Learned estimates of DFT results for materials that may not exist (not calculations)

At the ML-r²SCAN level, amorphous P62Nb38 oxide (remark: a learned potential made the glass) shows a static k value of 11.3.
According to ML-r²SCAN, amorphous Ti₂₀.₆W₆.₅Si₄O₆₈.₈ (remark: a learned potential made the glass) has a static k value of 17.9.
At the ML-r²SCAN level, a-Ga9Te17Se74 (at.%) (remark: a learned potential made the glass) shows a static k value of 14.8.
At the ML-r²SCAN level, a-Al2O3–Ta2O5–MgO–SiO2 (71.4 mol% Al2O3, 7.1 mol% Ta2O5, 12.5 mol% MgO, 8.9 mol% SiO2) (remark: a learned potential made the glass) shows a static k value of 9.2.
At the ML-r²SCAN level, a-(SnO2)0.438(SiO2)0.438(Ta2O5)0.124 (remark: a learned potential made the glass) shows a static k value of 9.6.
At the ML-r²SCAN level, a-Ag32Sb28Se40 (at.%) (remark: a learned potential made the glass) shows a static k value of 27.7.
According to ML-r²SCAN, a-Hf0.62Zr0.38O1.38N0.41 (remark: a learned potential made the glass) has a static k value of 24.1.
At the ML-r²SCAN level, amorphous Bi72Pb17Ti11 oxide (remark: a learned potential made the glass) shows a static k value of 24.7.
According to ML-r²SCAN, a-(HfO2)0.507(Nb2O5)0.224(Al2O3)0.172(P2O5)0.097 (remark: a learned potential made the glass) has a static k value of 13.8.
At the ML-r²SCAN level, a-Ta2O5–HfO2 (78.6 mol% Ta2O5, 21.4 mol% HfO2) (remark: a learned potential made the glass) shows a static k value of 18.8.
According to ML-r²SCAN, amorphous Cu88La12 oxide (remark: a learned potential made the glass) has a static k value of 15.1.
According to ML-r²SCAN, a-Hf0.68Al0.32O0.88N0.64 (remark: a learned potential made the glass) has a static k value of 19.5.